Approximate values: calculated results with some random noise added.

If you need the ideal work of separation for a film of hexagonal Sc<sub>2</sub>O<sub>2</sub>S(0001) on cubic GeTe(100), approximate r2SCAN+rVV10 gives about 0.55 J/m2.
Approximate DFT (r2SCAN) E(d = 3.86 Å) − E(nearest pair) for q = -2 (lowest found) for a complex of O-site N and Al-site Zn in α-alumina (R-3c): -0.1 eV.
The approximate PBE0 prediction for the acceptor ionization energy (0/-) of Lu on Hf's site next to Zr on Hf's site in monoclinic HfO2 (P21/c) is 0.92 eV.
According to approximate hybrid DFT (HSE06), the (-/2-) thermodynamic transition level below the conduction band edge for Hf on Al's site next to Li on Al's site in wurtzite AlN (P63mc) (remark: at or just beyond a band edge in HSE06) equals -0.6 eV.
We consider the OsZr/a-Al<sub>2</sub>O<sub>3</sub> interface (remark: a learned potential made the glass), for which the approximate DFT (r2SCAN) unrelaxed work of separation is about 3.24 J/m2.
The table lists the approximate hybrid DFT (HSE06) (+/0) thermodynamic transition level above the valence band edge for a complex of an In vacancy and a P vacancy in indium phosphide as 0.31 eV.
